Predictions of a model fitted to DFT for real and hypothetical materials.

V6Co5Ni (Immm) | ML-r2SCAN meta-GGA | plasmonic quality −ε1/ε2 at 633 nm: 0.00
ZnSnAl14 (Amm2) | ML-r2SCAN meta-GGA | plasmonic quality −ε1/ε2 at 633 nm: 2.47
ZrRh2Ga2 (P4/nmm) | ML-r2SCAN meta-GGA | plasmonic quality −ε1/ε2 at 633 nm: 0.06
Si8P2C3As3 (P-3m1) | ML-r2SCAN meta-GGA | plasmonic quality −ε1/ε2 at 633 nm: 0.04
Zn2In3 (C2/m) | ML-r2SCAN meta-GGA | plasmonic quality −ε1/ε2 at 633 nm: 1.97
Sr2AgSn (P4/mmm) | ML-r2SCAN meta-GGA | plasmonic quality −ε1/ε2 at 633 nm: 0.31
Ti3Nb2Zn24Cu20Pd16 (I4/mmm) | ML-r2SCAN meta-GGA | plasmonic quality −ε1/ε2 at 633 nm: 0.48
MgZn2In2Ag2 (Cmmm) | ML-r2SCAN meta-GGA | plasmonic quality −ε1/ε2 at 633 nm: 1.39
Cu6Al (Immm) | ML-r2SCAN meta-GGA | plasmonic quality −ε1/ε2 at 633 nm: 2.68
Sr3Ca11 (Immm) | ML-r2SCAN meta-GGA | plasmonic quality −ε1/ε2 at 633 nm: 2.33
Sr2Rh3GaSb4 (P4mm) | ML-r2SCAN meta-GGA | plasmonic quality −ε1/ε2 at 633 nm: 0.24
Sc6AsBi5 (C2/m) | ML-r2SCAN meta-GGA | plasmonic quality −ε1/ε2 at 633 nm: 0.00
CrCo4Pt (F-43m) | ML-r2SCAN meta-GGA | plasmonic quality −ε1/ε2 at 633 nm: 0.16
ScPdRh2Ga2 (P-3m1) | ML-r2SCAN meta-GGA | plasmonic quality −ε1/ε2 at 633 nm: 0.05
BaCd2BiSb (Pnma) | ML-r2SCAN meta-GGA | plasmonic quality −ε1/ε2 at 633 nm: 0.01
NiAgBi2 (Imm2) | ML-r2SCAN meta-GGA | plasmonic quality −ε1/ε2 at 633 nm: 0.17
YMn4Ga8 (I4/mmm) | ML-r2SCAN meta-GGA | plasmonic quality −ε1/ε2 at 633 nm: 0.05
GePo (Fm-3m) | ML-r2SCAN+rVV10 | plasmonic quality −ε1/ε2 at 633 nm: 1.55
Ge21Bi16Sb3As8 (P-1) | ML-r2SCAN+rVV10 | plasmonic quality −ε1/ε2 at 633 nm: 0.32
Mg2Ag2Sb (P4/mbm) | ML-r2SCAN meta-GGA | plasmonic quality −ε1/ε2 at 633 nm: 0.63
ordered Sr0.8Ca0.2Mg (P4/mmm) | ML-r2SCAN meta-GGA | plasmonic quality −ε1/ε2 at 633 nm: 0.42
La2MgAl2 (Cmmm) | ML-r2SCAN meta-GGA | plasmonic quality −ε1/ε2 at 633 nm: 0.15
ZnGaSn (I4mm) | ML-r2SCAN meta-GGA | plasmonic quality −ε1/ε2 at 633 nm: 2.48
Rh9InBi2 (Cm) | ML-r2SCAN meta-GGA | plasmonic quality −ε1/ε2 at 633 nm: 0.30
Ca6NiGa5 (Cmcm) | ML-r2SCAN meta-GGA | plasmonic quality −ε1/ε2 at 633 nm: 0.66
Sc3Au2Zn9 (Immm) | ML-r2SCAN meta-GGA | plasmonic quality −ε1/ε2 at 633 nm: 0.54
PrAg2Ge2 (I4/mmm) | ML-r2SCAN meta-GGA | plasmonic quality −ε1/ε2 at 633 nm: 0.07
AuSi3 (I4/mmm) | ML-r2SCAN meta-GGA | plasmonic quality −ε1/ε2 at 633 nm: 0.15
CaPtRu (P-62m) | ML-r2SCAN meta-GGA | plasmonic quality −ε1/ε2 at 633 nm: 0.22
InCa2Pd6Pt3 (R-3m) | ML-r2SCAN meta-GGA | plasmonic quality −ε1/ε2 at 633 nm: 0.38
Bi2Sn3 (I4/mmm) | ML-r2SCAN meta-GGA | plasmonic quality −ε1/ε2 at 633 nm: 1.47
Ru3P4 (Pmn21) | ML-r2SCAN+rVV10 | plasmonic quality −ε1/ε2 at 633 nm: 0.05